# Approximate values from a learned model for known or invented materials (not first-principles results)

Calculations on BaMo3O10 (barium trimolybdate) (P21/c, no. 14) with ML-r2SCAN+U yield a shear modulus μ of 31.6 GPa. With ML-r2SCAN, we obtain for SrMoO4 (strontium molybdate) (Cmcm, no. 63) an enthalpy of formation of -2.68 eV atom⁻¹. Calculations on the (0001) KAsS2 surface (R-3, no. 148) with ML-r2SCAN+rVV10 yield an ionization energy of 4.59 eV. With ML-r2SCAN+U and HSE06, we obtain for CoV2S6 (P-1) an electronic dielectric constant of 11.2.